Estimates, from a fitted model

For each compound: ML-estimated energy of formation [eV/atom]; ML-estimated compression modulus [GPa]; ML-estimated Debye temperature θ_D [K]; ML-estimated volume per atom [Å^3]
Sb5VO10: -1.65, 35.9, 280, 15.33
CrCO3: -1.87, 125, 650, 9.39
NbIn2: -0.11, 96, 270, 21.1
NiGe4: -0.11, 103, 340, 16.61
Ag2NiI4: -0.30, 20.3, 120, 30.7
La3O4: -3.71, 111, 330, 16.88
Bi2CdF8: -2.36, 61, 260, 14.27
MoSiO4: -2.51, 168, 660, 10.38
Na3Ta3FeF21: -3.25, 28.4, 250, 15.35
GaBiI5.7Br0.3: -0.50, 12.1, 110, 41.5
MnF4: -2.33, 19.3, 310, 12.35
Pt0.99P0.01S: -0.40, 133, 230, 18.24
HgSm2O4N4: -1.48, 74, 260, 14.68
BiSeCl [#62]: -0.66, 30.0, 150, 27.4
Na2CrS4: -0.90, 21.4, 240, 23.0
OsMnSe4: -0.47, 59, 230, 20.3
Hf0.4Nb0.6N [Fm-3m]: -1.52, 285, 480, 10.89
Y6NbCd12 [#148]: -0.34, 68, 230, 23.9
GdAu3 [#194]: -0.62, 106, 170, 19.70
Rb(CuS)2: -0.69, 43.4, 240, 20.4
K3SrCl5: -2.47, 19.5, 220, 31.1
CeCl6K2Na: -2.43, 20.8, 210, 30.1
PbAu3: -0.03, 101, 130, 19.21
KTcTe4: -0.41, 18.8, 130, 33.5